Read every value below as a machine-learned estimate of what the stated method would give, not as a calculation or measurement. Some random noise has been added.

For a complex of the zinc adatom and substitutional chlorine on the Se site at nearest-neighbour separation in single-layer WSe₂, the pair stabilization energy (energy saved by combining two neutral defects into a neutral complex) expected from ML-HSE06 is about 2.2 eV.
If ML-HSE06 is used for La-site Ti next to a vacant La site (Ti_La–Va_La) in hexagonal La2O3, the resulting binding energy Eb for neutral pair from neutral constituents (isolated defects minus complex) is 3.4 eV.
Estimated association energy (neutral defects, isolated defects minus complex) for Zr on Y's site next to interstitial Cu in cubic Y2O3 (Ia-3) (ML-HSE06): 0.39 eV.
Q: What is the ML-HSE06 pair binding energy (energy released on pairing) for neutral defects for the (Al_B + S_i) complex in h-boron nitride (P6_3/mmc, #194)? A: about 1.5 eV.
In this work, the complex binding energy (neutral pair from neutral constituents, > 0 is attractive) for an As–N defect pair (As_O–N_i) in monoclinic zirconia at the ML-HSE06 level is about 3.5 eV.
The pair binding energy (positive means attraction) for neutral pair from neutral constituents obtained with ML-HSE06 for phosphorus at a substitutional site complexed with rhenium at a substitutional site (P(C)–Re(C)) in diamond (C) is 3.1 eV.
Here the association energy for neutral pair from neutral constituents (energy released on pairing) for a missing N atom adjacent to the Al interstitial in sinoite (disilicon dinitride oxide) is given by ML-HSE06 as 3.4 eV.
For a niobium–arsenic defect pair (Nb_B–As_B) in zinc-blende BN, ML-HSE06 gives the pair binding energy (positive if bound) for neutral defects as about 0.2 eV.
The ML-HSE06 result for the binding energy (positive if they attract) (between neutral defects) of the (V_Sn + Fe_Sn) complex in α-SnO (P4/nmm, no. 129) is 0.6 eV.
The ML-HSE06 prediction for the binding energy (neutral pair from neutral constituents, isolated defects minus complex) of interstitial Au next to interstitial O in wurtzite GaN (P63mc) is about 1.0 eV.
For a S–Mo defect pair (S<sub>C</sub>–Mo<sub>C</sub>) in cubic diamond (C), we find the ML-HSE06 binding energy (positive = bound) for neutral pair from neutral constituents to be 4.8 eV.
The ML-HSE06 result for the binding energy (positive if they attract) (between neutral defects) of the Cl-Na pair (Cl_i–Na_Mg) in rock-salt magnesium monoxide is 0.7 eV.
According to ML-HSE06, the binding energy of the complex for neutral pair from neutral constituents (positive means attraction) for the complex formed by Li in an interstitial position and Hf in an interstitial position in rutile germanium oxide equals -0.59 eV.
Note on F on As's site next to Pd on Ga's site in zinc-blende GaAs (F-43m): pairing energy (neutral pair from neutral constituents, energy released on pairing) with ML-HSE06 is about 0.87 eV.
For the E_b for neutral defects (positive = bound) of bromine on the sulfur site paired with bromine on the sulfur site (Br_S–Br_S) in tungstenite (WS2) (P63/mmc), ML-HSE06 yields 0.4 eV.
For S on O's site next to interstitial Pt in β-Ga2O3 (C2/m), the pairing energy (neutral defects, > 0 is attractive) expected from ML-HSE06 is 0.2 eV.
